Machine-learning estimates, not calculations

Compound; Symmetry; Case; Theory; Result
HfO2; Pca21; Zr on the Hf site beside Se at an O site; estimated HSE06; energy lowering upon pairing, Se_O(+2) + Zr_Hf(0) → Se_O–Zr_Hf(+2) 0.06 eV
zinc-blende InP; -; complex of As substituting for P and a Sn_In substitution; ML-estimated HSE06; binding energy (positive if they attract) (between neutral defects) 0.03 eV
Ge-I; -; extra Be atom between lattice sites immediately neighbouring the Ge interstitial; ML-estimated HSE06; Fermi-level-dependent binding energy at the conduction band's bottom 1.55 eV
silicon; -; N on Si's site next to interstitial Si; ML-predicted HSE06; Fermi-level-dependent binding energy at mid-gap 3.46 eV
c-BN; -; Ga atom occupying a B site paired with substitutional Zn on the B sublattice; estimated HSE06; binding energy (positive if they attract) (Ga_B(0) + Zn_B(-1) → Ga_B–Zn_B(-1)) -0.28 eV
beta-Si3N4; P63/m; Al on the Si sublattice and Sb on the Si sublattice on neighbouring sites; estimated HSE06; binding energy in the neutral charge state 4.17 eV
α-Al2O3; R-3c; Si on the O site paired with a Ti_Al substitution; ML-estimated HSE06; binding energy of the +3 complex 0.2 eV
α-quartz SiO2; -; P_O-V_Si pair; ML-predicted HSE06; binding energy (positive if they attract) (P_O(0) + v_Si(0) → P_O–v_Si(0)) 7.64 eV
3C-SiC; -; Sb on C's site next to a vacancy of C; surrogate HSE06; neutral complex dissociation energy 1.97 eV
wurtzite AlN; -; Re_Al substitution next to strontium replacing an aluminum atom; ML-HSE06; binding energy at E_F = mid-gap 0.8 eV
hexagonal La2O3; -; substitutional Zr on the La site directly beside the In_La substitutional defect; ML-estimated HSE06; charge-conserving binding energy for In_La(-2) + Zr_La(-1) → In_La–Zr_La(-3) 0.2 eV
MgO; Fm-3m; interstitial Cl next to interstitial vanadium (V, which isn't a vacancy); ML-estimated HSE06; binding energy (positive if they attract) (Cl_i(-1) + vanadium_i(+1) → Cl_i–vanadium_i(0)) 1.11 eV